# Surrogate-model predictions (not first-principles results)

With ML-r2SCAN+rVV10, we obtain for C8H14CdO12 in No. 2 an estimated E_gap of 3.28 eV.
With ML-r2SCAN, we obtain for Er2Li3S5Tl in No. 63 (remark: without LO-TO splitting) a maximum zone-center phonon frequency (no LO-TO splitting) of 425 cm^-1.
With ML-r2SCAN, we obtain for AlPt2SbTi2 in No. 122 a mh* of 1.93 m0.
With ML-r2SCAN, we obtain for the (11-26) surface of Ti8Co in R-3 a surface energy σ of 1.97 J m-2.
With ML-r2SCAN, we obtain for N3OTa4 in No. 65 an enthalpy of formation of -1.31 eV atom⁻¹.
Calculations on Al0.4375Ga0.5625P0.3125Sb0.6875/GaAs0.625P0.375 on InP(110) with ML-HSE06 with spin–orbit coupling (remark: this method failed a lab check) yield a conduction band offset Ec(GaAs0.625P0.375) − Ec(Al0.4375Ga0.5625P0.3125Sb0.6875) of -0.65 eV.
With ML-r2SCAN, we obtain for TaTi3Si28 in P21 (remark: without LO-TO splitting) a maximum zone-center phonon frequency (no LO-TO splitting) of 496 cm^-1.
Calculations on amorphous 83SnO2·8.8In2O3·8.2Al2O3 with ML-r2SCAN+rVV10 (remark: a learned potential made the glass) yield a tensile modulus of 131 GPa.